Estimated by a model fitted to DFT

| crystal | symmetry | case | method | remark | result |
|---|---|---|---|---|---|
| bulk 2H-WS2 | - | Sr at a site normally held by W next to Sn at a site normally held by W | ML-predicted HSE06 | - | fixed-charge binding energy (q = 0) 0.8 eV |
| monoclinic ZrO2 | - | niobium at a zirconium site next to substitutional phosphorus on the zirconium sublattice | ML-estimated HSE06 | shallow levels aren't counted | +3/+2 level relative to the VBM 0.23 eV |
| bixbyite Sc2O3 | - | Ti on Sc's site next to interstitial K | ML-HSE06 | shallow levels aren't counted | ε(+2/+1) above the valence band maximum 3.71 eV |
| SiC | - | Ni on interstitial sites in charge state +2, 4H | ML-estimated r2SCAN | - | rate-limiting migration barrier 2.39 eV |
| monoclinic HfO2 | P21/c | P_O-V_Hf pair | ML-estimated HSE06 | shallow levels aren't counted | transition level for +5/+3 relative to the VBM 1.25 eV |
| C | Fd-3m | complex of magnesium on the carbon site and an extra, interstitial lithium atom | ML-estimated HSE06 | shallow levels aren't counted | distance of the +1/0 level below the conduction band 3.91 eV |
| α-quartz GeO2 | P3121 | single C atom replacing O and interstitial Na side by side | estimated HSE06 | - | complex binding energy, C_O(0) + Na_i(+1) → C_O–Na_i(+1) 0.16 eV |
| cubic GaAs | - | complex of a hafnium atom occupying a gallium site and silicon on the arsenic site | ML-predicted HSE06 | - | pair binding energy at total charge 0 0.41 eV |
| Si3N4 | P63/m | Cr atom at an interstitial site [0], β-phase | ML-r2SCAN | - | long-range migration barrier 0.31 eV |
| diamond cubic Si | - | Ag at a Si site paired with an extra, interstitial N atom | ML-predicted HSE06 | - | pair binding energy at total charge 0 1.45 eV |
| beta-Ga2O3 | - | 1NN complex of substitutional Si on the O site with Mo occupying one Ga site | ML-predicted HSE06 | - | energy released by the reaction Mo_Ga(+2) + Si_O(+4) → Mo_Ga–Si_O(+6) -1.93 eV |
| zinc-blende ZnSe | F-43m | complex of Ba on the Zn site and Li substituting for Zn | ML-predicted HSE06 | - | pair binding energy for a Fermi level at the valence band's top 0.26 eV |
| tetragonal SrTiO3 | I4/mcm | P on the O sublattice directly beside the Zr_Sr substitutional defect | surrogate HSE06 | - | reaction energy gain for P_O(-1) + Zr_Sr(+2) → P_O–Zr_Sr(+1) 0.63 eV |
| ZnS | - | F_i^-1, zinc-blende | estimated r2SCAN | - | activation energy for migration 1.2 eV |
| GaP | F-43m | vacancy-mediated silicon diffusion, zinc-blende, on Ga's site, paired with a vacancy of Ga, charge -2 | ML-predicted r2SCAN | - | rate-limiting migration barrier 2.62 eV |
| zircon, ZrSiO4 | - | As_O-Ni_Si pair | ML-estimated HSE06 | - | binding energy of the -2 complex 1.11 eV |
| α-Al2O3 | - | Ca_Al-Fe_Al complex | ML-HSE06 | - | stabilization energy of the pair in Ca_Al(0) + Fe_Al(+1) → Ca_Al–Fe_Al(+1) 0.87 eV |
| α-quartz SiO2 | - | Sr replacing a Si atom next to a F atom at an interstitial site | ML-estimated HSE06 | - | binding energy of the complex formed via Sr_Si(0) + F_i(-1) → Sr_Si–F_i(-1) 2.01 eV |
| wurtzite AlN | P63mc | nearest-neighbor pair of Ti substituting for Al and substitutional Si on the N sublattice | ML-estimated HSE06 | - | binding energy associated with Si_N(-1) + Ti_Al(0) → Si_N–Ti_Al(-1) 0.53 eV |
| bulk 2H-WSe2 | - | N on Se's site next to P on Se's site | ML-predicted HSE06 | shallow levels aren't counted | thermodynamic -1/-2 level above the valence band 0.61 eV |
| TaN | P-6m2 | C_Ta–V_Ta pair, WC-type | surrogate r2SCAN | - | energy barrier for diffusion (excluding formation) 3.69 eV |
| wurtzite ZnO | - | C on O's site next to interstitial F | estimated HSE06 | shallow levels aren't counted | +1/0 level relative to the VBM 1.52 eV |
| zinc-blende InP | - | Cr interstitial with substitutional S on the P site as its nearest neighbour | surrogate HSE06 | - | binding energy (positive if they attract) (S_P(+1) + Cr_i(0) → S_P–Cr_i(+1)) 0.13 eV |
| rhombohedral LiTaO3 | - | +3 state of interstitially diffusing La | surrogate HSE06 | - | energy barrier for diffusion (excluding formation) 3.28 eV |